Bi12GeO20 in I23, interstitial K by an ML model of the study of a defect (r2SCAN, against HSE06's band edges) (remark: further charges may be stable) → defect's formation energy in mid-gap, under the growth that favours it 2.46 eV